Rough figures, taken from calculations and perturbed at random.

Next is substitutional C on Ge or Si sites at the Si0.5Ge0.5/Si(110) interface (0.6 x 10^14 cm^-2) (remark: the alloy is an ordered stand-in), where approximate r²SCAN puts the interfacial segregation energy relative to bulk Si0.5Ge0.5 at about -0.15 eV.
Density functional theory with approximate HSE06 puts the interfacial segregation energy relative to bulk In0.25Ga0.75As for Si in place of Ga or In at the interface of In0.25Ga0.75As on GaAs(001) (1.56×10¹⁴ per cm²) at about 0.0 eV.
In the case of substitutional Bi on Ge or Si sites at the Si0.5Ge0.5/Si(001) interface (1.69 x 10^14 cm^-2) (remark: the alloy is an ordered stand-in), the interfacial segregation energy relative to bulk Si0.5Ge0.5 from approximate r²SCAN is about -0.01 eV.
Here the interfacial segregation energy relative to bulk Si0.5Ge0.5 for substitutional S on Ge or Si sites at the Si0.5Ge0.5/Ge(001) interface (0.78 x 10^14 cm^-2) (remark: the alloy is an ordered stand-in) is given by approximate r²SCAN as 0.08 eV.
The approximate r²SCAN data give the interfacial segregation energy relative to bulk In0.5Ga0.5As for interstitial H at the In0.5Al0.5As/In0.5Ga0.5As(001) interface (1.44 x 10^14 cm^-2) as about 0.0 eV.
